Task: estimate the ML-r2SCAN with HSE06's shift result for amorphous Te18P73S9 (remark: a learned potential made the glass; this method failed a lab check).
Answer: predicted Eg (Tauc) 0.98 eV

Q: What does ML-r2SCAN with HSE06's shift give for melt-quenched amorphous (Al₂O₃)₀.₄₂₃(B₂O₃)₀.₂₀₃(HfO₂)₀.₃₇₄ (remark: a learned potential made the glass; this method failed a lab check)?
A: The predicted Eg (Tauc) is 6.04 eV.

Q: What does ML-r2SCAN with HSE06's shift give for amorphous Al70Si26B4 oxide (remark: a learned potential made the glass; this method failed a lab check)?
A: The predicted Eg (Tauc) is 5.98 eV.

Task: estimate the ML-r2SCAN with HSE06's shift result for amorphous Al96Co4 oxide (remark: a learned potential made the glass; this method failed a lab check).
Answer: predicted Eg (Tauc) 4.75 eV

Q: What does ML-r2SCAN with HSE06's shift give for melt-quenched amorphous (TiO₂)₀.₄₇₅(MgO)₀.₄₂(P₂O₅)₀.₁₀₅ (remark: a learned potential made the glass; this method failed a lab check)?
A: The predicted Eg (Tauc) is 4.35 eV.

Q: What does ML-r2SCAN with HSE06's shift give for melt-quenched amorphous Si₀.₆₃B₀.₁₄In₀.₁₃Zr₀.₁O₀.₈₄N₀.₆₉ (remark: a learned potential made the glass; this method failed a lab check)?
A: The predicted Eg (Tauc) is 3.80 eV.

Task: estimate the ML-r2SCAN with HSE06's shift result for melt-quenched amorphous (Bi₂O₃)₀.₃₂₅(ZrO₂)₀.₅₅₆(TiO₂)₀.₁₁₉ (remark: a learned potential made the glass; this method failed a lab check).
Answer: predicted Eg (Tauc) 3.59 eV

Task: estimate the ML-r2SCAN with HSE06's shift result for melt-quenched amorphous (HfO₂)₀.₇₁₈(Al₂O₃)₀.₁₀₉(Sc₂O₃)₀.₀₉₆(Ta₂O₅)₀.₀₇₇ (remark: a learned potential made the glass; this method failed a lab check).
Answer: predicted Eg (Tauc) 5.15 eV

Q: What does ML-r2SCAN with HSE06's shift give for melt-quenched amorphous (HfO₂)₀.₇₅(Y₂O₃)₀.₁₇₅(Al₂O₃)₀.₀₇₅ (remark: a learned potential made the glass; this method failed a lab check)?
A: The predicted Eg (Tauc) is 5.56 eV.

Q: What does ML-r2SCAN with HSE06's shift give for melt-quenched amorphous Hf₀.₈₆Al₀.₁₄O₁.₅N₀.₂₉ (remark: a learned potential made the glass; this method failed a lab check)?
A: The predicted Eg (Tauc) is 4.17 eV.

Task: estimate the ML-r2SCAN with HSE06's shift result for melt-quenched amorphous Si₀.₅₃Zr₀.₃₆Hf₀.₁₁O₁.₅₃N₀.₃₁ (remark: a learned potential made the glass; this method failed a lab check).
Answer: predicted Eg (Tauc) 4.35 eV

Q: What does ML-r2SCAN with HSE06's shift give for melt-quenched amorphous NbO₁.₈₈N₀.₄₁ (remark: a learned potential made the glass; this method failed a lab check)?
A: The predicted Eg (Tauc) is 3.43 eV.

Task: estimate the ML-r2SCAN with HSE06's shift result for melt-quenched amorphous Hf₀.₆₉B₀.₁₈Y₀.₁₃O₀.₇₄N₀.₇₄ (remark: a learned potential made the glass; this method failed a lab check).
Answer: predicted Eg (Tauc) 3.38 eV

Q: What does ML-r2SCAN with HSE06's shift give for amorphous Bi30Ti30La30Si10 oxide (remark: a learned potential made the glass; this method failed a lab check)?
A: The predicted Eg (Tauc) is 3.84 eV.

Q: What does ML-r2SCAN with HSE06's shift give for amorphous Bi45Ta30Mg25 oxide (remark: a learned potential made the glass; this method failed a lab check)?
A: The predicted Eg (Tauc) is 3.84 eV.

Q: What does ML-r2SCAN with HSE06's shift give for melt-quenched amorphous Ge₃₂Te₂₈Se₃S₃₇ (at.%) (remark: a learned potential made the glass; this method failed a lab check)?
A: The predicted Eg (Tauc) is 1.00 eV.

Q: What does ML-r2SCAN with HSE06's shift give for amorphous Ta52Ti35Al13 oxide (remark: a learned potential made the glass; this method failed a lab check)?
A: The predicted Eg (Tauc) is 4.34 eV.

Q: What does ML-r2SCAN with HSE06's shift give for melt-quenched amorphous (Al₂O₃)₀.₃₂₅(BaO)₀.₄₆₄(HfO₂)₀.₂₁₂ (remark: a learned potential made the glass; this method failed a lab check)?
A: The predicted Eg (Tauc) is 5.39 eV.

Q: What does ML-r2SCAN with HSE06's shift give for melt-quenched amorphous Ge₁₂Sb₅Te₂₁S₆₂ (at.%) (remark: a learned potential made the glass; this method failed a lab check)?
A: The predicted Eg (Tauc) is 1.31 eV.

Q: What does ML-r2SCAN with HSE06's shift give for melt-quenched amorphous (GeO₂)₀.₆₀₅(ZrO₂)₀.₃₁₄(Al₂O₃)₀.₀₈₁ (remark: a learned potential made the glass; this method failed a lab check)?
A: The predicted Eg (Tauc) is 5.07 eV.

Task: estimate the ML-r2SCAN with HSE06's shift result for melt-quenched amorphous Si₀.₆₅Mg₀.₂₈Y₀.₀₇O₀.₇₄N₀.₆₃ (remark: a learned potential made the glass; this method failed a lab check).
Answer: predicted Eg (Tauc) 4.95 eV

Task: estimate the ML-r2SCAN with HSE06's shift result for melt-quenched amorphous (SiO₂)₀.₅₉₈(Ta₂O₅)₀.₂₂(HfO₂)₀.₁₈₃ (remark: a learned potential made the glass; this method failed a lab check).
Answer: predicted Eg (Tauc) 5.17 eV

Q: What does ML-r2SCAN with HSE06's shift give for amorphous Al91B9 oxide (remark: a learned potential made the glass; this method failed a lab check)?
A: The predicted Eg (Tauc) is 5.69 eV.

Task: estimate the ML-r2SCAN with HSE06's shift result for melt-quenched amorphous Al₀.₆₅La₀.₂₆Hf₀.₀₉O₁.₀₉N₀.₃₁ (remark: a learned potential made the glass; this method failed a lab check).
Answer: predicted Eg (Tauc) 4.46 eV

Q: What does ML-r2SCAN with HSE06's shift give for amorphous Al60Si40 oxynitride with 30% N (remark: a learned potential made the glass; this method failed a lab check)?
A: The predicted Eg (Tauc) is 5.24 eV.

Q: What does ML-r2SCAN with HSE06's shift give for melt-quenched amorphous Ge₂₇As₂₉Se₄₄ (at.%) (remark: a learned potential made the glass; this method failed a lab check)?
A: The predicted Eg (Tauc) is 1.18 eV.

Q: What does ML-r2SCAN with HSE06's shift give for amorphous Ge55Si40Zr5 oxynitride with 33% N (remark: a learned potential made the glass; this method failed a lab check)?
A: The predicted Eg (Tauc) is 3.96 eV.

Q: What does ML-r2SCAN with HSE06's shift give for melt-quenched amorphous Ga₁₁Ge₇₂Se₁₇ (at.%) (remark: a learned potential made the glass; this method failed a lab check)?
A: The predicted Eg (Tauc) is 0.56 eV.

Task: estimate the ML-r2SCAN with HSE06's shift result for melt-quenched amorphous (ZnO)₀.₃₉₈(GeO₂)₀.₂₆₉(SiO₂)₀.₂₅₈(In₂O₃)₀.₀₇₅ (remark: a learned potential made the glass; this method failed a lab check).
Answer: predicted Eg (Tauc) 3.54 eV

Task: estimate the ML-r2SCAN with HSE06's shift result for amorphous Al83Mg17 oxide (remark: a learned potential made the glass; this method failed a lab check).
Answer: predicted Eg (Tauc) 5.28 eV

Task: estimate the ML-r2SCAN with HSE06's shift result for amorphous Si57La24Al10Zr9 oxynitride with 43% N (remark: a learned potential made the glass; this method failed a lab check).
Answer: predicted Eg (Tauc) 4.06 eV

Task: estimate the ML-r2SCAN with HSE06's shift result for melt-quenched amorphous Ga₆₆Ge₄Si₁₈Te₁₂ (at.%) (remark: a learned potential made the glass; this method failed a lab check).
Answer: predicted Eg (Tauc) 0.83 eV